These calculated values have been blurred a little, so none is exact.

For palmierite-type Ba3V2O8(01-12) deposited on orthorhombic Bi2TeO5(100), the CBO (film relative to the substrate) expected from approximate r²SCAN+rVV10 with HSE06 band edges is about 1.3 eV.
Q: What is the approximate r2SCAN E_mig for 3D diffusion for bromine hopping between interstitial positions in zinc-blende gallium arsenide (charge state +1)? A: 1.24 eV.
Based on approximate HSE06 + SOC, the CBO (second layer relative to the first layer) for the Si1−xGex (x = 0.5625)/Ge heterojunction, strained to Si0.25Ge0.75 (001) is estimated at 0.25 eV.
For the Si1−xSnx (x = 0.0625)/Si1−xGex (x = 0.25) heterojunction, strained to Si (001), the VBO (first layer relative to the second layer) at the approximate HSE06 + SOC level of theory is about 0.11 eV.
Estimated CBO (second layer relative to the first layer) for the PbZrxHf1−xO3 (x = 0.25)/SrSnO3 heterojunction, strained to PbZr0.25Hf0.75O3 (001) (remark: this method failed a lab check: barrier for electrons) (approximate dielectric-dependent hybrid + SOC): -0.85 eV.
This section concerns beryllium substituted for germanium or silicon at the interface of Si0.5Ge0.5 grown on Si(001) (incorporated dose: 0.84x10^14 at/cm2) (remark: the alloy is an ordered stand-in), whose E_seg (relative to bulk Si0.5Ge0.5) in approximate r2SCAN is about 0.13 eV.
In this work, the (4-/3-) transition level above the valence band for V_Ga–Be_Ga in wurtzite gallium nitride (P63mc) (remark: Be_Ga–v_Ga(-4) may not be converged; Be_Ga–v_Ga can rearrange into a lower defect) at the approximate HSE06 level is 3.44 eV.
Question: For Fe_i–Ge_Si in diamond cubic silicon (Fd-3m), what is the Eb (neutral pair from neutral constituents, energy released on pairing) in approximate HSE06? Answer: about -0.29 eV.
System: H_i–Zr_Hf in polar orthorhombic hafnia (Pca21); functional: approximate PBE0; Eb ((Zr_Hf–H_i) (q = -1) formed from Zr_Hf (q = 0) + H_i (q = -1), energy released on pairing): about 0.3 eV.
For a system consisting of the In0.6875Ga0.3125As0.625P0.375/InP heterojunction, strained to InP (001), the approximate HSE06 + SOC VBO (first layer relative to the second layer) is 0.4 eV.
For the Ir(Sr) alloy at 750 K, we find the approximate r2SCAN segregation free energy at grain boundaries (ΔF_seg) to be -2.55 eV.
